Machine-learning estimates for possibly hypothetical materials

Calculations on RbAsCl4 (P21/c) with ML-r2SCAN+rVV10 yield an effective mass of electrons of 1.95 mₑ. Calculations on BaMgZn2F8 (#2) with ML-r2SCAN+U yield an effective mass of electrons of 0.55 mₑ. Calculations on Ba6EuMo3O14 (#111) with ML-r2SCAN+U yield an effective mass of electrons of 1.92 mₑ. Calculations on Rb3MnCrO8 (#160) with ML-r2SCAN yield an effective mass of electrons of 20.0 mₑ. With ML-r2SCAN, we obtain for SrCaNdVO6 (#60) an effective mass of electrons of 4.5 mₑ. Calculations on KRb4Ca2NpCl12 (#3) with ML-r2SCAN+rVV10 yield an effective mass of electrons of 29 mₑ. With ML-r2SCAN+rVV10, we obtain for NH4(Ti2HO4)(Ti2H2O4)·2H2O (#2) an effective mass of electrons of 10.7 mₑ. Calculations on SrO2 (strontium peroxide) (#71) with ML-r2SCAN yield an effective mass of electrons of 0.72 mₑ. With ML-r2SCAN, we obtain for Rb3P6N11 (#213) an effective mass of electrons of 0.59 mₑ. With ML-r2SCAN+U, we obtain for Zn3Mn2O7 (#36) an effective mass of electrons of 1.03 mₑ. With ML-r2SCAN, we obtain for Cd4Se3S (R3m) an effective mass of electrons of 0.117 mₑ. Calculations on SrCuCr2O8 (R-3) with ML-r2SCAN yield an effective mass of electrons of 12.9 mₑ.